Surrogate-model predictions

Q: What does ML-predicted r2SCAN+rVV10 give for PuBr3-type DyCl$_3$(010) on a hexagonal SrCuAs(10$\bar{1}$2) substrate?
A: The ideal work of separation (W$_{sep}$) is 0.6 J m-2.

Task: estimate the ML-predicted r2SCAN+rVV10 result for the Ir(111)/Ta-terminated Ta$_2$B(001) interface (remark: this method has passed no lab check, and failed one on pairs that react).
Answer: separation work 6.1 J m-2

Task: estimate the ML-predicted r2SCAN+rVV10 result for hexagonal Ru(0001) on a hcp Tl(10$\bar{1}$1) substrate.
Answer: ideal work of separation (W$_{sep}$) 2.3 J m-2

Task: estimate the ML-predicted r2SCAN+rVV10 result for hexagonal TiB$_2$(0001) on an orthorhombic ZnSiN$_2$(100) substrate (remark: this method failed a lab check: work of separation).
Answer: ideal work of separation (W$_{sep}$) 4.3 J m-2

Q: What does ML-predicted r2SCAN+rVV10 give for tetragonal Sn(100) on a tetragonal CdGeAs$_2$(110) substrate (remark: this method failed a lab check: work of separation)?
A: The ideal work of separation (W$_{sep}$) is 0.8 J m-2.

Task: estimate the ML-predicted r2SCAN+rVV10 result for hexagonal BaAg$_5$(0001) on a tetragonal TaO$_2$(100) substrate.
Answer: ideal work of separation (W$_{sep}$) 1.1 J m-2

Task: estimate the ML-predicted r2SCAN+rVV10 result for fcc Rh(110) on an orthorhombic YGe$_3$(001) substrate.
Answer: ideal work of separation (W$_{sep}$) 3.9 J m-2

Q: What does ML-predicted r2SCAN+rVV10 give for P6/mmm BaAg5(0001) on P-3m1 HfTe2(0001)?
A: The ideal work of separation (W$_{sep}$) is 0.9 J m-2.